Estimated by a model fitted to DFT

Ba2Nb5O9(001)/TaRu(110) interface; ML-estimated r2SCAN+rVV10; work of separation (WoS) 2.53 J m⁻²